Calculated results with some random noise added

rhombohedral LaAlO3, Si–vacancy complex (Si_Al–V_Al) by approximate HSE06 (remark: the host may rearrange around Si_Al–v_Al(+2); the host may rearrange around v_Al(+2); a lower state of v_Al(+2) may be missing) -> complex binding energy for p-type limit, EF = Ev (energy released on pairing) -0.39 eV
alpha-quartz SiO2, B–vacancy complex (B_Si–V_O) by approximate HSE06 -> complex binding energy for B_Si[0] + V_O[0] -> (B_Si-V_O)[0] (energy released on pairing) 3.21 eV
alpha-Al2O3 (space group R-3c, #167), Cl–H complex (Cl_O–H_i) by approximate HSE06 (remark: at or just beyond a band edge in HSE06) -> (0/-2) thermodynamic transition level above the valence band edge 8.68 eV
diamond-cubic Ge (space group Fd-3m), vacancy of Ge next to interstitial O by approximate HSE06 -> (-1/-2) thermodynamic transition level above the valence band edge 0.5 eV
ordered zinc-blende InGaAs2, Na diffusing interstitially, q = +1 by approximate HSE06 -> migration barrier in the (0 0 1) plane 0.31 eV
cubic ZnTe, Al–vacancy complex (Al_Zn–V_Zn) by approximate HSE06 -> (0/-1) thermodynamic transition level above the valence band edge 0.09 eV
wurtzite GaN (space group P63mc), Fe on Ga's site next to Ge on Ga's site by approximate HSE06 -> complex binding energy for Fe_Ga[0] + Ge_Ga[+1] -> (Fe_Ga-Ge_Ga)[+1] (energy released on pairing) 0.19 eV
HfO2 (space group Pca21), W on Hf's site by approximate HSE06 -> (-1/-3) thermodynamic transition level above the valence band edge 5.29 eV
cuprite Cu2O, Mg–H complex (Mg_Cu–H_i) by approximate HSE06 (remark: the host may rearrange around Mg_Cu–H_i(+1)) -> complex binding energy for p-type limit, EF = Ev (energy released on pairing) -0.46 eV
HfZrO4 (space group Pc, #7), La–Si complex (La_Zr–Si_Hf), modeled as an ordered alloy by approximate HSE06 (remark: the host may rearrange around La_Zr–Si_Hf(+1)) -> (+1/0) thermodynamic transition level above the valence band edge 1.39 eV
4H-SiC (space group P63mc), Al on Si's site next to Si on C's site by approximate HSE06 -> complex binding energy for neutral pair from neutral constituents (energy released on pairing) 0.8 eV
β-Ga2O3, Ge–H complex (Ge_Ga–H_i) by approximate HSE06 -> complex binding energy for Ge_Ga[+1] + H_i[+1] + 2 e⁻ -> (Ge_Ga-H_i)[0] (energy released on pairing) 0.61 eV
monoclinic ZrO2, Hf–vacancy complex (Hf_Zr–V_O) by approximate HSE06 -> complex binding energy for Hf_Zr[0] + V_O[+1] -> (Hf_Zr-V_O)[+1] (energy released on pairing) -0.19 eV
BAs (space group F-43m), P migration by the interstitial mechanism, zinc-blende, charge +1 by approximate r2SCAN -> migration barrier in all three dimensions 1.26 eV
BN (space group P63/mmc), K migration by the interstitial mechanism, hexagonal, charge +1 by approximate HSE06 -> migration barrier in the (0 0 1) plane 0.11 eV
hexagonal La2O3 (space group P-3m1, #164), Si–vacancy complex (Si_La–V_O) by approximate HSE06 -> (+3/+2) thermodynamic transition level above the valence band edge 3.82 eV
c-In2O3, Mg–Mg complex (Mg_In–Mg_In) by approximate HSE06 (remark: the host may rearrange around Mg_In–Mg_In(+1); the host may rearrange around Mg_In(+1)) -> complex binding energy for Mg_In[0] + Mg_In[+1] -> (Mg_In-Mg_In)[+1] (energy released on pairing) 1.65 eV
wurtzite AlN (space group P63mc), Hf on Al's site next to Hf on Al's site by approximate HSE06 -> complex binding energy for Hf_Al[-1] + Hf_Al[0] -> (Hf_Al-Hf_Al)[-1] (energy released on pairing) 1.62 eV
zinc-blende ZnS, Na–H complex (Na_Zn–H_i) by approximate HSE06 -> complex binding energy for Na_Zn[-1] + H_i[+1] -> (Na_Zn-H_i)[0] (energy released on pairing) 0.89 eV
rutile GeO2 (space group P42/mnm, #136), Sb–Sb complex (Sb_Ge–Sb_Ge) by approximate HSE06 -> complex binding energy for neutral pair from neutral constituents (energy released on pairing) -0.33 eV
cubic Sc2O3 (space group Ia-3), N on O's site next to Zr on Sc's site by approximate HSE06 -> (0/-2) thermodynamic transition level above the valence band edge 5.5 eV
Ru (space group P63/mmc), Sn migration by the vacancy mechanism, hcp, on Ru's site, paired with a vacancy of Ru by approximate r2SCAN -> migration energy along at least the [1 0 0] direction 2.76 eV
Si2N2O (space group Cmc21, #36), N monovacancy (V_N) by approximate HSE06 (remark: v_N can rearrange into a lower defect; at or just beyond a band edge in HSE06) -> (-2/-3) thermodynamic transition level above the valence band edge 6.63 eV
C54 TiSi2, vacancy-mediated Sn diffusion on the Ti sublattice by approximate r2SCAN -> migration barrier Em in the [1 0 1] direction 4.39 eV
zircon-type HfSiO4, F–La complex (F_O–La_Hf) by approximate HSE06 (remark: the host may rearrange around F_O–La_Hf(-2)) -> (0/-2) thermodynamic transition level above the valence band edge 5.9 eV
GaP (space group F-43m), Sb migration by the interstitial mechanism, zinc-blende, charge +1 by approximate r2SCAN -> migration barrier in all three dimensions 1.53 eV
2H-WSe2 (space group P63/mmc, #194), P–P complex (P_Se–P_Se) by approximate HSE06 (remark: P_Se–P_Se(-1) has its parts in two layers; P_Se–P_Se(-2) has its parts in two layers) -> (-1/-2) thermodynamic transition level above the valence band edge -0.01 eV
zinc-blende InP (space group F-43m), S on P's site next to a vacancy of P by approximate HSE06 (remark: at or just beyond a band edge in HSE06) -> (+4/+2) thermodynamic transition level above the valence band edge -0.03 eV
ZrSiO4 (space group I41/amd), B migration by the interstitial mechanism, zircon-type, charge +3 by approximate r2SCAN -> migration barrier Em in the [0 0 1] direction 1.33 eV
wurtzite ZnO, F–Si complex (F_O–Si_Zn) by approximate HSE06 (remark: F_O–Si_Zn(+1) has rearranged away from the named sites; at or just beyond a band edge in HSE06) -> (+3/+1) thermodynamic transition level above the valence band edge 2.39 eV
sphalerite ZnSe, N–vacancy complex (N_Se–V_Zn) by approximate HSE06 (remark: N_Se–v_Zn can rearrange into a lower defect) -> (-2/-3) thermodynamic transition level above the valence band edge 2.22 eV
InGaZnO4 (space group P2/m), F on O's site next to F on O's site, an ordered alloy by approximate HSE06 -> complex binding energy for F_O[+1] + F_O[+1] -> (F_O-F_O)[+2] (energy released on pairing) 0.03 eV